To the reader: each result here is what a machine-learned model estimates the named functional would give, not a calculation or measurement. Some random noise has been added.

The surrogate DFT-HSE06 number for the pairing energy for neutral defects (positive if bound) of the (Cl_O + Ti_i) complex in rhombohedral lanthanum aluminium oxide is -0.05 eV.
The relaxed interfacial work of separation that surrogate DFT-r2SCAN assigns to the NiAl(110)/VB(101) boundary decorated with chromium impurities at 8.9e14 cm⁻² (remark: not checked against measurements) is 3.6 J m⁻².
Property: relaxed work of separation; system: Al(111) on MgF2(110) with chlorine at 2.5 atoms per nm² where the two meet (remark: not checked against measurements); surrogate DFT-r2SCAN value: 0.2 J m⁻².
For a single niobium interstitial placed at the La (fcc)-on-Ge(100) interface (remark: an idealized interface), the surrogate DFT-r2SCAN segregation energy (best interface site versus semiconductor bulk, negative values favour pile-up) is -2.29 eV.
Modelling the F-Zr pair (F_Si–Zr_i) in silicon with surrogate DFT-HSE06, one finds that the association energy for neutral defects (energy released on pairing) is 2.91 eV.
